# Learned estimates of DFT results (not first-principles results)

[ML-r2SCAN] Er3Si5 on AlGaN2(10-10): interfacial energy per unit area (γ_int) = 0.2 J/m^2